Estimates, from a fitted model

For each compound: ML-estimated Debye temperature θ_D [kelvin]; ML-estimated modulus of compression [GPa]; ML-estimated formation energy [eV/atom]; ML-estimated shear modulus [GPa]; ML-estimated total thermal conductivity [W/(m K)]
AlH2C3Se: 234, 11.5, -0.01, 7.6, 3.99
Cl3O11P4V: 322, 19.4, -2.1, 16, 2.65
CeAl5P3: 401, 82, -0.70, 44, 11.6
Zr4Ru2O: 262, 183, -1.2, 57, 3.43
BaZnCoSb2: 230, 51, -0.55, 29, 4.92
HfBiS: 198, 75, -1.1, 33, 7.4
SbMo2Se4: 222, 48.7, -0.58, 28, 4.05
MgAl3SnAs5: 325, 66, -0.50, 33, 5.7